Estimated by a model fitted to DFT

With surrogate r2SCAN+rVV10, we obtain for the sodium(100) [Im3̄m]/magnesium metagermanate (110) [C2/c] interface (remark: this method failed a lab check: work of separation) a work of separation of 0.7 J m⁻².

With surrogate r2SCAN+rVV10, we obtain for the SrAg₅(0001) [P6/mmm]/Hf₃Si₂(110) [P4/mbm] interface a work of separation of 2.8 J m⁻².

With surrogate r2SCAN+rVV10, we obtain for the titanium diboride (0001) [P6/mmm]/titanium(0001) [P6₃/mmc] interface a work of separation of 8.9 J m⁻².

Calculations on Pmn21 WTe2(001) on I4/mmm WSi2(101) with surrogate r2SCAN+rVV10 yield a work of separation of 0.5 J m⁻².

With surrogate r2SCAN+rVV10, we obtain for Pm-3m YZn(100) on Pm-3m YbIn(100) a work of separation of 2.5 J m⁻².

With surrogate r2SCAN+rVV10, we obtain for the YPt₃(110) [Pm3̄m]/InGaP₂(112) [P4̄m2] [zincblende (110)] interface (remark: this method failed a lab check: work of separation) a work of separation of 3.4 J m⁻².

Calculations on R-3m PdCoO2(0001) on R3m InSe(0001) with surrogate r2SCAN+rVV10 (remark: this method failed a lab check: work of separation) yield a work of separation of 1.8 J m⁻².

With surrogate r2SCAN+rVV10, we obtain for P4/mmm BaNb4O6(100) on I4/mmm Pt2Si(112) a work of separation of 3 J m⁻².

With surrogate r2SCAN+rVV10, we obtain for the ErMg(100) [Pm3̄m]/lithium(100) [Im3̄m] interface a work of separation of 1.4 J m⁻².

With surrogate r2SCAN+rVV10, we obtain for the dysprosium(0001) [P6₃/mmc]/titanium aluminum carbide 312 (0001) [P6₃/mmc] interface a work of separation of 3.1 J m⁻².

With surrogate r2SCAN+rVV10, we obtain for the Zr₅Te₄(110) [I4/m]/silver aluminate (112̄0) [P6₃/mmc] interface (remark: this method failed a lab check: work of separation) a work of separation of 1.2 J m⁻².

With surrogate r2SCAN+rVV10, we obtain for the thulium(101̄1) [P6₃/mmc]/ZrCoBi(110) [F4̄3m] interface (remark: this method failed a lab check: work of separation) a work of separation of 2.7 J m⁻².